Machine-learning estimates, not calculations

Within estimated HSE06 hybrid DFT, a complex of interstitial O and Si on the O site in polar orthorhombic HfO2 [Pca21, No. 29] is found to have a binding energy E_b (neutral defects, positive = bound) of 4.08 eV.